Estimates for ideal, clean interfaces

[estimated r2SCAN+rVV10] Fm-3m VH2(111)/P213 CoSi(111): W_sep = 3.37 J m-2
[estimated r2SCAN+rVV10] Pm-3m TbMg(100)/Fm-3m Co2MnSi(110): W_sep = 3.12 J m-2
[estimated r2SCAN+rVV10] Pbcn AlTaO4(001) on C2/c CaGa4O7(100): W_sep = 1.81 J m-2
[estimated r2SCAN+rVV10] Fm-3m NbC(100)/Fm-3m SnF3(100) (remark: this method failed a lab check: work of separation): W_sep = 0.82 J m-2
[estimated r2SCAN+rVV10] I4/mcm Ta5Ge3(110)/Fm-3m Au(110): W_sep = 3.3 J m-2
[estimated r2SCAN+rVV10] P6222 NbSi2(0001) on Im-3m Na(100): W_sep = 1.1 J m-2
[estimated r2SCAN+rVV10] NiAl(110) on TiSi2(111) (C49 structure) (remark: this method has passed no lab check, and failed one on pairs that react): W_sep = 2.46 J m-2
[estimated r2SCAN+rVV10] P6/mmm LaGa2(0001) on P63/mmc Os(10-10): W_sep = 3.62 J m-2
[estimated r2SCAN+rVV10] Fm-3m TbTe(100) on I-43m Ca4Al6O13(100) (remark: this method failed a lab check: work of separation): W_sep = 0.9 J m-2
[estimated r2SCAN+rVV10] Fm-3m KBr(100)/P-4m2 CdZnTe2(001) [zincblende (100)]: W_sep = 0.32 J m-2
[estimated r2SCAN+rVV10] I-42d CuBSe2(110)/P-3m1 CaMg2N2(0001): W_sep = 0.51 J m-2
[estimated r2SCAN+rVV10] Fm-3m MgS(100) on Pnma Sr2Sn(100): W_sep = 0.57 J m-2
[estimated r2SCAN+rVV10] Sn-terminated orthorhombic perovskite-type SrSnO3(010)/Tl(0001) interface (remark: this method failed a lab check: a work of adhesion's change between two substrates): W_sep = 0.94 J m-2
[estimated r2SCAN+rVV10] P63/mmc Hf(10-10)/Pnma SrY2O4(100) (remark: this method failed a lab check: work of separation): W_sep = 1.56 J m-2
[estimated r2SCAN+rVV10] Pnma GeSe(100)/Pnma CuSbS2(001): W_sep = 0.4 J m-2
[estimated r2SCAN+rVV10] P42/mnm MgSb2O6(100) on P4/nmm BaHBr(001): W_sep = 0.72 J m-2
[estimated r2SCAN+rVV10] R-3m Bi(0001)/I4/mmm Pt2Si(101): W_sep = 1.19 J m-2
[estimated r2SCAN+rVV10] Pbcn V2C(110)/Pna21 MgSiN2(010) (remark: this method failed a lab check: work of separation): W_sep = 3.05 J m-2
[estimated r2SCAN+rVV10] Fm-3m Au(111)/Fm-3m ZrB12(110): W_sep = 2.73 J m-2
[estimated r2SCAN+rVV10] P213 CoSi(100)/Fd-3m MgCu2(100): W_sep = 2.72 J m-2
[estimated r2SCAN+rVV10] Pm-3m VRh3(100) on Pnma Ru4Si3(001): W_sep = 5.04 J m-2
[estimated r2SCAN+rVV10] I41/a BaWO4(101)/F-43m BeSe(110): W_sep = 0.57 J m-2
[estimated r2SCAN+rVV10] Pm-3m Ti3AlN(100)/P42/mnm MgTa2O6(100) (remark: this method failed a lab check: work of separation): W_sep = 1.53 J m-2
[estimated r2SCAN+rVV10] P63/mmc PtSb(10-10)/P4/mmm BaNb4O6(001): W_sep = 0.93 J m-2
[estimated r2SCAN+rVV10] P63/mmc RhTe(10-10)/Fm-3m Rb2TeCl6(110) (remark: this method failed a lab check: work of separation): W_sep = 0.17 J m-2
[estimated r2SCAN+rVV10] P63/mmc Tc(0001)/C2/m Ca3V2O8(100) (remark: this method failed a lab check: work of separation): W_sep = 1.18 J m-2
[estimated r2SCAN+rVV10] P4/mmm MnGa(001)/Pnma BaBr2(101) (remark: this method failed a lab check: work of separation): W_sep = 0.5 J m-2
[estimated r2SCAN+rVV10] I4/mmm NbGa3(101)/Fd-3m LuIr2(100): W_sep = 3.66 J m-2
[estimated r2SCAN+rVV10] R-3m Ti5Al2C3(0001)/Pm-3m TaIr3(111): W_sep = 5.23 J m-2
[estimated r2SCAN+rVV10] rutile-type IrO2(101)/Fe(110) interface (remark: this method has passed no lab check, and failed one on pairs that react): W_sep = 4.08 J m-2
[estimated r2SCAN+rVV10] CrB-type VB(101)/Ti(0001) interface (remark: this method has passed no lab check, and failed one on pairs that react): W_sep = 4.92 J m-2
[estimated r2SCAN+rVV10] Fd-3m Bi2Ru2O7(111)/P-3m1 TiSe2(0001): W_sep = 0.87 J m-2